Summary
the cesium potassium indium sulfide Cs<sub>0.75</sub>K<sub>0.25</sub>In<sub>6</sub>S<sub>9</sub>
ML-estimated direct energy gap: 2.47 electron volts